Estimated by a model fitted to DFT

ML-r2SCAN+rVV10 gives P4/mbm Ta3B2(110) on Pnnm CaBr2(010) (remark: this method failed a lab check: work of separation) a work of interfacial separation of 0.94 J m-2.
ML-r2SCAN+rVV10 gives hexagonal Hf (10-11) on CsCl-type HoHg (100) a work of interfacial separation of 2.93 J m-2.
ML-r2SCAN+rVV10 predicts that P21/m TaSe3(001) on P6/mmm NbAu2(10-10) has a work of interfacial separation of 2.34 J m-2.
ML-r2SCAN+rVV10 gives tetragonal AgGaSe2 (101) on cubic SrSe (100) a work of interfacial separation of 0.42 J m-2.